Estimates for ideal, clean interfaces

Formula; Method; Remark; Result
B2 TiRe(110) on top of cubic TaN(100); ML-estimated r2SCAN+rVV10; -; work of interfacial separation 4.09 J m⁻²
rock-salt ThSe(100) on top of cubic TiN(100); ML-estimated r2SCAN+rVV10; -; work of interfacial separation 1.24 J m⁻²
orthorhombic perovskite-type CaTiO₃(001) with a Ce(111) overlayer; ML-estimated r2SCAN+rVV10; this method failed a lab check: a work of adhesion's change between two substrates; work of separation (WoS) 1.79 J m⁻²
hexagonal Tm(10-10) on top of ferroelectric orthorhombic ZrO₂(100); ML-estimated r2SCAN+rVV10; this method failed a lab check: work of separation; work of interfacial separation 2.29 J m⁻²
cubic Ir(111) on top of orthorhombic SrSnO₃(010); ML-estimated r2SCAN+rVV10; this method failed a lab check: work of separation; work of interfacial separation 2.14 J m⁻²
orthorhombic RuB₂(001) on top of α-Ge₃N₄(10-10); ML-estimated r2SCAN+rVV10; this method failed a lab check: work of separation; work of interfacial separation 2.33 J m⁻²
trigonal MgBe₂N₂(0001) on top of orthorhombic PbO(100); ML-estimated r2SCAN+rVV10; -; work of interfacial separation 0.35 J m⁻²
cubic Yb(111) on top of orthorhombic Ni₃B(001); ML-estimated r2SCAN+rVV10; -; work of interfacial separation 3.16 J m⁻²
bcc Ta(100) on top of cubic TiW(110) [bcc (110)]; ML-estimated r2SCAN+rVV10; -; work of interfacial separation 4.24 J m⁻²
P42/mnm SnO2(110) on Fm-3m AgBr(100); ML-estimated r2SCAN+rVV10; -; work of interfacial separation 0.73 J m⁻²
rhombohedral Al₂O₃(01-12) on top of scheelite-type ZrGeO₄(001); ML-estimated r2SCAN+rVV10; -; work of interfacial separation 2.9 J m⁻²
Pm-3n Nb3Au(100) on P63/mmc CuScO2(11-20); ML-estimated r2SCAN+rVV10; this method failed a lab check: work of separation; work of interfacial separation 2.17 J m⁻²
C49 ZrSi₂(010) on top of hexagonal MoN(10-10); ML-estimated r2SCAN+rVV10; -; work of interfacial separation 3.36 J m⁻²
anti-anatase-type Mo₂N(100) with a Ni(111) overlayer; ML-estimated r2SCAN+rVV10; this method has passed no lab check, and failed one on pairs that react; work of separation (WoS) 3.77 J m⁻²
tetragonal Pd₄Se(100) on top of cubic Si(110); ML-estimated r2SCAN+rVV10; this method failed a lab check: work of separation; work of interfacial separation 4.01 J m⁻²
CsCl-type PrHg(100) on top of rhombohedral B₁₃C₂(01-12); ML-estimated r2SCAN+rVV10; -; work of interfacial separation 3.96 J m⁻²
bcc Ta(100) on top of c-BN(100); ML-estimated r2SCAN+rVV10; this method failed a lab check: work of separation; work of interfacial separation 3.88 J m⁻²
Cr(110) on BeO(10−10) (wurtzite structure); ML-estimated r2SCAN+rVV10; this method failed a lab check: a work of adhesion's change between two substrates; work of separation (WoS) 1.4 J m⁻²
cubic PtSn₂(111) on top of tetragonal NbP(001); ML-estimated r2SCAN+rVV10; -; work of interfacial separation 2.71 J m⁻²
B2 PrMg(111) on top of rhombohedral Ti₈C₅(0001); ML-estimated r2SCAN+rVV10; -; work of interfacial separation 2.8 J m⁻²
Cmc21 Bi2SiO5(110) on P42/mbc SeO2(100); ML-estimated r2SCAN+rVV10; -; work of interfacial separation 0.43 J m⁻²
cubic HoTl(100) on top of fcc Pd(111); ML-estimated r2SCAN+rVV10; -; work of interfacial separation 4.38 J m⁻²
tetragonal V₃B₂(100) on top of tetragonal Ca₄Sb₂O(001); ML-estimated r2SCAN+rVV10; this method failed a lab check: work of separation; work of interfacial separation 1.69 J m⁻²
tetragonal TaP(101) on top of chalcopyrite AgAlTe₂(101); ML-estimated r2SCAN+rVV10; this method failed a lab check: work of separation; work of interfacial separation 1.52 J m⁻²
P4/mmm MnGa(001) on P4/nmm LaCuOS(101); ML-estimated r2SCAN+rVV10; this method failed a lab check: work of separation; work of interfacial separation 1.84 J m⁻²
orthorhombic Ti₆Ge₅(010) on top of cubic HfPdSn(110); ML-estimated r2SCAN+rVV10; this method failed a lab check: work of separation; work of interfacial separation 2.71 J m⁻²
cubic Mo₃Si(100) on top of tetragonal WB(001); ML-estimated r2SCAN+rVV10; -; work of interfacial separation 4.52 J m⁻²
hexagonal Li₃As(10-11) on top of orthorhombic Zn₂SnO₄(100) [spinel (110)]; ML-estimated r2SCAN+rVV10; -; work of interfacial separation 2.04 J m⁻²
trigonal Ag₂F(01-11) on top of tetragonal Ti₄O₅(001); ML-estimated r2SCAN+rVV10; -; work of interfacial separation 2.18 J m⁻²
Ta-terminated aluminium diboride-type TaB₂(0001) with a Pt(001) overlayer; ML-estimated r2SCAN+rVV10; this method has passed no lab check, and failed one on pairs that react; work of separation (WoS) 6.79 J m⁻²
hexagonal Tm(10-10) on top of rhombohedral KErS₂(0001); ML-estimated r2SCAN+rVV10; this method failed a lab check: work of separation; work of interfacial separation 0.76 J m⁻²
α-Pa(101) on top of tetragonal ZrH₂(112); ML-estimated r2SCAN+rVV10; -; work of interfacial separation 2.77 J m⁻²